Values estimated by a neural network for materials that may not exist (not calculations)

formula, symmetry, theory, Poisson's ratio σ
AuSbV₆, "Pm3̄, No. 200", ML-r²SCAN, 0.25
SiV₄Zn, "C2/m, No. 12", ML-r²SCAN, 0.25
Ca2RhAs3Zn4, P-4m2, ML-r²SCAN, 0.34
BrDyMoO₄, "C2/m, No. 12", ML-r²SCAN, 0.36
Y3Co7GeB, R-3m, ML-r²SCAN, 0.32
Ta3Al2PdIr2In, Amm2, ML-r²SCAN, 0.31
BGe₂Ni₆, "P6̄2m, No. 189", ML-r²SCAN, 0.34
F₆InLi, "R3̄, No. 148", ML-r²SCAN, 0.16
YPd4Zn, F-43m, ML-r²SCAN, 0.37
CaLa₉N₁₀Zr₃, "P6₃/mmc, No. 194", ML-r²SCAN, 0.27
Al₇Rh₅Sc, "Imm2, No. 44", ML-r²SCAN, 0.29
Ge₂P₂Y₃, "C2/m, No. 12", ML-r²SCAN, 0.25
Na6NpO6, R-3, ML-r²SCAN, 0.25
Ca₂O₆SrW, "R3̄, No. 148", ML-r²SCAN, 0.29
AsCrZn, "P6̄2m, No. 189", ML-r²SCAN, 0.29
Ca₂F₁₅Lu₃Zn, "Cmmm, No. 65", ML-r2SCAN+U, 0.33